* orthorhombic lithium calcium technetium nitride LiCa2TcN4 (Pmn21), (110) face, from the bulk band edges: ML-DFT (r2SCAN) ionisation energy 3.6 eV
* rhombohedral radium vanadium selenide Ra3V2Se8 (R-3m), (01-15) face, from the bulk band edges: ML-hybrid DFT (HSE06) ionisation energy 5.6 eV
* Sr2CoTaO6 (C2/m), (100) surface, from the bulk band edges: ML-hybrid DFT (HSE06) ionisation energy 7.0 eV
* cubic Ge3P6Pd3Sn2 (I-43m), (100) face, from the bulk band edges: ML-DFT (r2SCAN) ionisation energy 4.8 eV
* orthorhombic Co2O20Sn7Sr2Ti (I212121), (012) face, from the bulk band edges: ML-DFT (r2SCAN) ionisation energy 5.8 eV
* orthorhombic La2O4 (Immm), (013) face, from the bulk band edges: ML-r²SCAN+rVV10 ionisation energy 5.1 eV
* monoclinic FePSe (P21/c), (100) face, from the bulk band edges: ML-DFT (r2SCAN) ionisation energy 5.3 eV
* trigonal Bi2O3 (bismuth trioxide) (P-3m1), (10-11) face, from the bulk band edges: ML-hybrid DFT (HSE06) ionisation energy 5.3 eV
* triclinic CsMnP4PuS9 (P1), (12-1) face, from the bulk band edges: ML-hybrid DFT (HSE06) ionisation energy 6.2 eV
* tetragonal beryllium thorium nitride Be4ThN4 (I4/mcm), (100) face, from the bulk band edges: ML-hybrid DFT (HSE06) ionisation energy 4.7 eV
* monoclinic Zn2Cr(PO4)2·4H2O (P21/c), (102) face, from the bulk band edges: ML-hybrid DFT (HSE06) ionisation energy 5.6 eV
* RbCoF4 (P21/c), (010) surface, from the bulk band edges: ML-r²SCAN+U ionisation energy 7.8 eV
* CaNb2O6 (Pnma), (010) surface, from the bulk band edges: ML-hybrid DFT (HSE06) ionisation energy 7.9 eV
* orthorhombic Sr2SnO4 (strontium orthostannate) (Pbam), (111) face, from the bulk band edges: ML-DFT (r2SCAN) ionisation energy 4.9 eV
* tetragonal barium calcium cobalt nitride BaCa4Co2N4 (P4/ncc), (001) face, from the bulk band edges: ML-hybrid DFT (HSE06) ionisation energy 2.7 eV
* orthorhombic AgBaLaSSe2 (Cmcm), (011) face, from the bulk band edges: ML-hybrid DFT (HSE06) ionisation energy 6.0 eV
* orthorhombic zinc aluminum iridium oxide ZnAlIrO4 (Imma), (110) face, from the bulk band edges: ML-hybrid DFT (HSE06) ionisation energy 5.5 eV
* cubic ZnTiF6 (zinc hexafluorotitanate) (Fm-3m), (331) face, from the bulk band edges: ML-DFT (r2SCAN) ionisation energy 10.3 eV
* ZnCuPdO4 (Imma), (011) surface, from the bulk band edges: ML-DFT (r2SCAN) ionisation energy 5.0 eV
* OS (Fddd), (133) surface, from the bulk band edges: ML-hybrid DFT (HSE06) ionisation energy 6.8 eV
* tetragonal ordered ZnTe0.2S0.8 (I-4m2), (001) face, from the bulk band edges: ML-hybrid DFT (HSE06) ionisation energy 5.6 eV
* rhombohedral TlBiTe2 (thallium bismuth telluride) (R-3m), (0001) face, from the bulk band edges: ML-hybrid DFT (HSE06) ionisation energy 4.1 eV
* monoclinic Bi2F3In4O15Ta3 (C2), (110) face, from the bulk band edges: ML-hybrid DFT (HSE06) ionisation energy 7.5 eV
* Hf2N2S (Immm), (111) surface, from the bulk band edges: ML-hybrid DFT (HSE06) ionisation energy 5.9 eV